Rough figures, taken from calculations and perturbed at random

Compound	Space group	System	Theory	Remark	Result
gallium mononitride	-	(As_N + Be_Ga) complex	approximate HSE06	As_N–Be_Ga can rearrange into a lower defect	binding energy (As_N (q = 0) + Be_Ga (q = 0) -> (As_N-Be_Ga) (q = 0), isolated defects minus complex) 1.28 eV
monoclinic hafnium(IV) oxide	-	(In_Hf + Y_Hf) complex	approximate HSE06	the host may rearrange around In_Hf–Y_Hf(0)	binding energy (In_Hf (q = 0) + Y_Hf (q = 0) -> (In_Hf-Y_Hf) (q = 0), isolated defects minus complex) 1.79 eV
germanium	-	(C_Ge + N_Ge) complex	approximate HSE06	-	binding energy (Fermi level at the valence band maximum, isolated defects minus complex) 0.06 eV
indium gallium zinc oxide	P2/m	(V_O + V_O) complex, an ordered alloy	approximate HSE06	-	binding energy (neutral defects, isolated defects minus complex) -0.04 eV